Calculated results with some random noise added

* wurtzite GaN (space group P63mc), Be interstitial and substitutional Ca on the Ga site side by side: approximate HSE06 binding energy of the pair in charge state +1 0.88 eV
* cubic In2O3, F_O-V_O pair: approximate HSE06 binding energy (positive if they attract) (F_O(+1) + v_O(+2) → F_O–v_O(+3)) -0.18 eV
* SiGe, ordered as zinc blende (the real alloy is random), vacant Ge site immediately neighbouring the P-on-Si substitution: approximate HSE06 (remark: P_Si–v_Ge(-1) can rearrange into a lower defect; P_Si(+1) can rearrange into a lower defect; v_Ge(-1) can rearrange into a lower defect) binding energy (positive if they attract) (Fermi level at mid-gap) 1.56 eV
* α-quartz SiO2, C_O-Cu_i complex: approximate HSE06 (remark: the host may rearrange around C_O–Cu_i(-3); C_O–Cu_i(-3) may not be converged; the host may rearrange around Cu_i(-1)) binding energy of the -3 complex -0.14 eV
* quartz-type GeO2, first-neighbour pair formed by the N_O substitutional defect and a single Hf atom replacing Ge: approximate HSE06 binding energy at E_F = mid-gap -0.73 eV
* diamond cubic Si, S on the Si sublattice as a nearest neighbour of an interstitial Cl atom: approximate HSE06 stabilization energy of the pair in S_Si(0) + Cl_i(0) → S_Si–Cl_i(0) 2 eV
* monoclinic ZrO2 (space group P21/c), Sc_Zr-Si_Zr complex: approximate HSE06 binding energy of the complex formed via Sc_Zr(-1) + Si_Zr(0) → Sc_Zr–Si_Zr(-1) 0.24 eV
* rutile TiO2, O monovacancy and an empty Ti lattice site on neighbouring sites: approximate HSE06 (remark: sensitive to the host's soft mode) pair binding energy (v_O(+2) + v_Ti(-4) → v_O–v_Ti(-2)) 1.04 eV
* diamond, As_C-O_C complex: approximate HSE06 (remark: As_C–O_C(0) has rearranged away from the named sites) binding energy of the complex formed via As_C(+1) + O_C(-1) → As_C–O_C(0) 3.98 eV
* beta-Si3N4 (space group P63/m), nearest-neighbor pair of Ti replacing a Si atom and Ge substituting for Si: approximate HSE06 neutral binding energy 0.08 eV
* litharge-type SnO, In on Sn's site next to N on O's site: approximate HSE06 binding energy of the neutral pair 0.54 eV
* zinc-blende GaAs, Ga on As's site next to Se on As's site: approximate HSE06 binding energy with the Fermi level at the conduction band's bottom 0.76 eV
* HfZrO4 (space group Pc), La substituting for Hf and La substituting for Hf on neighbouring sites, an ordered alloy: approximate HSE06 (remark: La_Hf–La_Hf(-2) can rearrange into a lower defect; La_Hf–La_Hf can rearrange into a lower defect) fixed-charge binding energy for La_Hf(-1) + La_Hf(-1) → La_Hf–La_Hf(-2) -0.61 eV
* germanium, Al_Ge-F_i pair: approximate HSE06 association energy for Al_Ge(-1) + F_i(-1) → Al_Ge–F_i(-2) 0.59 eV
* monoclinic HfO2 (space group P21/c), W occupying one Hf site in the first coordination shell of one O atom in an interstitial position: approximate HSE06 Fermi-level-dependent binding energy at the host's own trapped hole's level -1.24 eV
* wurtzite ZnO, Ag on Zn's site next to N on O's site: approximate HSE06 fixed-charge binding energy (q = -1) 0.87 eV
* wurtzite AlN (space group P63mc), S_N-Ti_Al pair: approximate HSE06 binding energy (positive if they attract) (Fermi level at the valence band's top) -0.48 eV
* crystalline InGaZnO4, with Ga and Zn ordered in rows, Sn at an In site paired with an extra, interstitial F atom: approximate HSE06 (remark: Sn_In–F_i(+2) can rearrange into a lower defect; Sn_In–F_i can rearrange into a lower defect; F_i can rearrange into a lower defect) binding energy (positive if they attract) (Fermi level at the valence band's top) -0.39 eV
* 4H-SiC (space group P63mc), Ga on Si's site next to O on C's site: approximate HSE06 defect-pair binding energy for Ga_Si(-1) + O_C(+2) → Ga_Si–O_C(+1) 2.36 eV
* rhombohedral LaAlO3, vacant Al site beside Sr in place of one La atom: approximate HSE06 (remark: the host may rearrange around Sr_La–v_Al(0)) E_B (neutral) 1.48 eV
* 2H-WS2 (space group P63/mmc), O on S's site next to a vacancy of W: approximate HSE06 binding energy (positive if they attract) (O_S(0) + v_W(0) → O_S–v_W(0)) 0.07 eV
* β-Ga2O3, Al on the Ga site next to substitutional S on the O sublattice: approximate HSE06 binding energy of the 0 complex -0.49 eV